CdCaSi2P4 in I-4, #82, vacancy on the Ca sublattice (V_Ca), at the allowed chemical potentials that minimize its formation energy by ML-r²SCAN with HSE06 band edges (remark: further charges may be stable) -> formation energy with Fermi level in mid gap 1.26 eV